ML-r2SCAN+rVV10 with HSE06 band edges gives F-43m InAs(110)/P4_2/mnm MgTa2O6(101) a valence offset (film less substrate) of 2.95 eV. ML-r²SCAN gives Zn3Be10S13 (P6_3) an electronic permittivity by r2SCAN of 5.07. ML-r2SCAN+rVV10 predicts that the (105) surface of Th5Al4Se (Immm) has a work function of 3.56 eV. ML-r2SCAN with hybrid band edges gives the interface between amorphous Hf0.9P0.1O2.05 and GaAs (remark: a learned potential made the glass; this method failed a lab check) an electron barrier of 2.28 eV. ML-HSE06 with spin–orbit coupling predicts that the InGaAs (In fraction 0.125)/InGaP (In fraction 0.8125) heterojunction, (001) orientation, at the in-plane lattice constant of AlAs (remark: this method failed a lab check) has an electron barrier from the first layer into the second of 0.07 eV. ML-GGA-PBEsol gives CaFeIn (I4/mmm) a formation energy of -0.08 eV/atom. ML-r²SCAN gives the dilute limit of Rh doping in V (vanadium metal) (P6_3/mmc) a heat of solution from its element of -1.31 eV. ML-HSE gives AgMg6CrO8 (Fm-3m) an estimated band gap of 3.61 eV. ML-r2SCAN+rVV10 gives bilayer AgTeSe (remark: this method failed a lab check) a work of separation of 0.461 J/m². ML-r2SCAN with HSE06's shift gives amorphous 49TiO2–30SiO2–21SrO (mol%) (remark: a learned potential made the glass; this method failed a lab check) an estimated Tauc gap of 4.40 eV. ML-r2SCAN with hybrid band edges gives the interface between amorphous Er0.8Al0.2O1.09N0.27 and 1L-WSe2 (remark: a learned potential made the glass; this method failed a lab check; 4f levels left out) an electron barrier of 2.40 eV. ML-r²SCAN gives Mg2Pd(SeO4)2 (P-1) (remark: without LO-TO splitting) a highest zone-center phonon of 889 cm-1. ML-r²SCAN predicts that Nb3ZnAg5Pt5Au12 (P4/nmm) has a plasma frequency of 4.33 eV. ML-r2SCAN and HSE06 predicts that PuO2 (plutonia) (Fm-3m) has a static dielectric constant of 19.2. ML-HSE gives CaBeGa2B2O8(112) (Cmce) (from the bulk band edges) an ionization potential of 8.30 eV. ML-r²SCAN gives a neutral Sn vacancy defect in IrSnZn (C2/m) (in the tin-rich limit) a formation energy of 2.10 eV.